# Predictions of a model fitted to DFT

compound; space group; theory; predicted VBM–CBM gap [eV]
Cu2Sr(BO3)2; C2/m; ML-DFT-HSE06; 3.9